A fitted model's guesses for real and hypothetical materials (not calculations).

With ML-r²SCAN+rVV10 with HSE06 band edges, we obtain for Sn on In's site in In2AsP (space group P-4m2) (in the growth that favours it most) (remark: further charges may be stable) a formation energy with the Fermi level at midgap of -0.19 eV.
With ML-r²SCAN with HSE06 band edges, we obtain for the point defect Va_Zn in NaZnVO₄ (space group P2₁/c, monoclinic) (in the growth regime where the defect forms most readily) (remark: further charges may be stable) a formation energy with the Fermi level at midgap of 2.48 eV.
With ML-r²SCAN with HSE06 band edges, we obtain for the point defect Va_Ta in NaTa(BO₃)₂ (space group R3̄, rhombohedral) (in the growth regime where the defect forms most readily) (remark: further charges may be stable) a formation energy with the Fermi level at midgap of 6.89 eV.
With an ML model of the study of a defect (r²SCAN, against HSE06's band edges), we obtain for the point defect Hᵢ in alumotantite (AlTaO₄) (remark: further charges may be stable) an E_form (mid-gap Fermi level, growth conditions favoring the defect) of 0.14 eV.
With ML-r²SCAN with HSE06 band edges, we obtain for the point defect As_Si in CuSi₂P₃ (space group Cc, monoclinic) (in the growth regime where the defect forms most readily) (remark: further charges may be stable) a formation energy with the Fermi level at midgap of 1.10 eV.
With ML-r²SCAN with HSE06 band edges, we obtain for the point defect Beᵢ in CsSiAsTe (space group C2/c, monoclinic) (in the growth regime where the defect forms most readily) (remark: further charges may be stable) a formation energy with the Fermi level at midgap of 2.46 eV.
With an ML model of the study of a defect (r²SCAN, against HSE06's band edges, with one trapped carrier's self-interaction removed), we obtain for the point defect K_Ba in BaO₂ (space group I4/mmm, tetragonal) (remark: further charges may be stable) an E_form (mid-gap Fermi level, growth conditions favoring the defect) of -0.46 eV.
With ML-r²SCAN with HSE06 band edges, we obtain for the point defect Cr_H in C₁₀H₁₆O₅ (space group P1̄, triclinic) (in the growth regime where the defect forms most readily) (remark: further charges may be stable) a formation energy with the Fermi level at midgap of 4.07 eV.
Calculations on the point defect Cr_Sr in Sr₄MnZnGe₂Se₄S₄ (space group C2/c, monoclinic) (in the growth regime where the defect forms most readily) with ML-r²SCAN with HSE06 band edges (remark: further charges may be stable) yield a formation energy with the Fermi level at midgap of 1.44 eV.
With ML-r²SCAN with HSE06 band edges, we obtain for the point defect N_O in double perovskite Ba₂InNbO₆ (in the growth regime where the defect forms most readily) (remark: further charges may be stable) a formation energy with the Fermi level at midgap of 1.93 eV.
With ML-r²SCAN+rVV10 with HSE06 band edges, we obtain for the point defect Ag_In in Sr₃In₂P₄ (space group Pnnm, orthorhombic) (in the growth regime where the defect forms most readily) (remark: further charges may be stable) a formation energy with the Fermi level at midgap of 1.23 eV.
Calculations on the point defect Ga_In in ordered In₀.₇₅Al₀.₂₅P (space group P4̄3m, cubic) (in the growth regime where the defect forms most readily) with ML-r²SCAN with HSE06 band edges (remark: further charges may be stable) yield a formation energy with the Fermi level at midgap of 0.02 eV.
Calculations on As on Ge's site in BaGeO3 (space group C2/c) (in the growth that favours it most) with ML-r²SCAN with HSE06 band edges (remark: further charges may be stable) yield a formation energy with the Fermi level at midgap of 0.35 eV.
With ML-r²SCAN with HSE06 band edges, we obtain for the point defect Srᵢ in Sr₂Cu₃FeO₅ (space group Cmcm, orthorhombic) (in the growth regime where the defect forms most readily) (remark: further charges may be stable) a formation energy with the Fermi level at midgap of 3.84 eV.
With ML-r²SCAN with HSE06 band edges, we obtain for the point defect Coᵢ in Ba₃Ce₃Ti₃Pd₂O₁₇ (space group R3̄, rhombohedral) (in the growth regime where the defect forms most readily) (remark: further charges may be stable) a formation energy with the Fermi level at midgap of 2.44 eV.
Calculations on the point defect Cu_Al in TlAlGeS₃ (space group P2₁/m, monoclinic) (in the growth regime where the defect forms most readily) with ML-r²SCAN with HSE06 band edges (remark: further charges may be stable) yield a formation energy with the Fermi level at midgap of -0.09 eV.
Calculations on interstitial H in Ba3MgNb2O9 (space group P-3m1) (in the growth that favours it most) with ML-r²SCAN with HSE06 band edges (remark: further charges may be stable) yield a formation energy with the Fermi level at midgap of 0.44 eV.
Calculations on the point defect Fe_Zn in ZnHfAs₂ (space group I4̄2d, tetragonal) with an ML model of the study of a defect (r²SCAN, against HSE06's band edges) (remark: further charges may be stable) yield an E_form (mid-gap Fermi level, growth conditions favoring the defect) of 0.82 eV.
With ML-r²SCAN with HSE06 band edges, we obtain for the point defect Oᵢ in SrMg₃Sn₂P₂O₁₂ (space group C2, monoclinic) (in the growth regime where the defect forms most readily) (remark: further charges may be stable) a formation energy with the Fermi level at midgap of 1.79 eV.
With ML-r²SCAN with HSE06 band edges, we obtain for interstitial Cu in K4Cu4TeSe3 (space group P63/mmc) (in the growth that favours it most) (remark: further charges may be stable) a formation energy with the Fermi level at midgap of 1.59 eV.
With ML-r²SCAN+rVV10 with HSE06 band edges, we obtain for the point defect N_Te in Sc₂TeSe₂ (space group Immm, orthorhombic) (in the growth regime where the defect forms most readily) (remark: further charges may be stable) a formation energy with the Fermi level at midgap of 2.31 eV.
Calculations on the point defect Mg_Na in Na₂AuSb (space group Cmcm, orthorhombic) (in the growth regime where the defect forms most readily) with ML-r²SCAN+rVV10 with HSE06 band edges (remark: further charges may be stable) yield a formation energy with the Fermi level at midgap of 0.44 eV.
Calculations on the point defect Se_S in ordered GeSe₀.₅S₀.₅ (space group P2₁/m, monoclinic) (in the growth regime where the defect forms most readily) with ML-r²SCAN+rVV10 with HSE06 band edges (remark: further charges may be stable) yield a formation energy with the Fermi level at midgap of 0.01 eV.
Calculations on the point defect As_Sb in ScNiSb (space group F4̄3m, cubic) (in the growth regime where the defect forms most readily) with ML-r²SCAN with HSE06 band edges (remark: further charges may be stable) yield a formation energy with the Fermi level at midgap of 0.21 eV.
With ML-r²SCAN+rVV10 with HSE06 band edges, we obtain for the point defect Va_N in KHg(CN)₂I (space group Cmcm, orthorhombic) (in the growth regime where the defect forms most readily) (remark: further charges may be stable) a formation energy with the Fermi level at midgap of 2.07 eV.
With ML-r²SCAN with HSE06 band edges, we obtain for the point defect K_Ba in Ba₂MgSi₂O₇ (space group C2/c, monoclinic) (in the growth regime where the defect forms most readily) (remark: further charges may be stable) a formation energy with the Fermi level at midgap of -0.22 eV.
With an ML model of the study of a defect (r²SCAN, against HSE06's band edges, with one trapped carrier's self-interaction removed), we obtain for the point defect Mo_Ga in Ga₂O₃ (space group C2/m, monoclinic) (remark: further charges may be stable) an E_form (mid-gap Fermi level, growth conditions favoring the defect) of -0.66 eV.
With ML-r²SCAN+rVV10 with HSE06 band edges, we obtain for the point defect Se_Zn in ordered Mg₀.₅Zn₀.₅Se (space group P3m1, trigonal) (in the growth regime where the defect forms most readily) (remark: further charges may be stable) a formation energy with the Fermi level at midgap of 1.66 eV.
Calculations on Cr on Ga's site in GaN (space group P63mc) (in the growth that favours it most) with ML-r²SCAN with HSE06 band edges (remark: further charges may be stable) yield a formation energy with the Fermi level at midgap of 0.95 eV.
Calculations on N on Te's site in Mg3ZnTe4 (space group P-43m) (in the growth that favours it most) with ML-r²SCAN+rVV10 with HSE06 band edges (remark: further charges may be stable) yield a formation energy with the Fermi level at midgap of 1.53 eV.
With ML-r²SCAN with HSE06 band edges, we obtain for Al on Ti's site in Zn2Ti3O8 (space group P4332) (in the growth that favours it most) (remark: further charges may be stable) a formation energy with the Fermi level at midgap of 0.76 eV.
Calculations on the point defect Cᵢ in Lu₂ZnGe₆Se₁₈ (space group Pnma, orthorhombic) (in the growth regime where the defect forms most readily) with ML-r²SCAN+rVV10 with HSE06 band edges (remark: further charges may be stable) yield a formation energy with the Fermi level at midgap of 3.18 eV.